Estimates, from a fitted model

compound | ML-estimated formation enthalpy [eV per atom]
FeSb (iron monoantimonide) is -0.08
Sr8Ga2Se is -0.56
MgEuS3 is -1.76
HoSb6 is -0.34
BiN2 is 0.59
CaO2 (calcium peroxide) is -2.26
CoBrO is -0.91
Rb6Mo4W2O21 is -2.20
NaSr is -0.02
TiLi2 is 0.06
P-3m1 Fe2SO2 is -1.23
tetragonal BeAg2SnO4 (#121) is -1.46
Gd3Ni2Br13 is -1.60
Tl0.92Co0.414Mn1.656Se4 is -0.53
TlRuCl6 is -0.82
Sr3Ca2PN5 is -1.06
C2O4Sr2 is -2.27
Ho2O5 is -2.90
NiH4(FO)2 is -1.47
rhombohedral ScBr3 (scandium bromide) (#148) is -1.99
Y2CrO6 is -3.00
TeB is -0.04
InO2 is -1.53
H2Cu is 0.13
LuPt2 is -1.01
hexagonal Y5Au3 (#193) is -0.73
CeZr2O6 is -3.73
Mg0.8Zn0.2S1.33 is -1.33
Zr5Ga3 is -0.59
Co5.7Pt7.3 is -0.10
CaHF (calcium hydride fluoride) is -2.46
WMo2Se6 is -0.73